{"formula": "CdS2", "sg": "C2/c", "xc": "ML-r2SCAN+rVV10", "mh* [m_0]": 0.7}
{"formula": "Ga2SiS5", "sg": "I222", "xc": "ML-r2SCAN+rVV10", "mh* [m_0]": 1.6}